{"compound": "NbIr3 on BAs(001)", "method": "ML-r2SCAN with HSE06 band edges", "remark": "this method failed a lab check", "Schottky barrier to the conduction band [eV]": 1.30}
{"compound": "TaB2 contact on SiGe(110)", "method": "ML-r2SCAN with HSE06 band edges", "remark": "this method failed a lab check", "Schottky barrier to the conduction band [eV]": 0.62}
{"compound": "V3Ge contact on ZnS(110)", "method": "ML-r2SCAN with HSE06 band edges", "remark": "this method failed a lab check", "Schottky barrier to the conduction band [eV]": 1.32}
{"compound": "VIr on InGaP2(110)", "method": "ML-r2SCAN with HSE06 band edges", "remark": "this method failed a lab check", "Schottky barrier to the conduction band [eV]": 0.76}
{"compound": "Cr3Ge contact on c-BN(001)", "method": "ML-r2SCAN with HSE06 band edges", "remark": "this method failed a lab check", "Schottky barrier to the conduction band [eV]": 3.27}
{"compound": "ScCu2Ga on InAlAs2(001)", "method": "ML-r2SCAN with HSE06 band edges", "remark": "this method failed a lab check", "Schottky barrier to the conduction band [eV]": 0.25}
{"compound": "PtTe2 contact on GaN(0001)", "method": "ML-r2SCAN with HSE06 band edges", "remark": "this method failed a lab check", "Schottky barrier to the conduction band [eV]": 0.31}
{"compound": "TiCu contact on O-terminated diamond(100)", "method": "ML-r2SCAN with HSE06 band edges", "remark": "this method failed a lab check", "Schottky barrier to the conduction band [eV]": 2.92}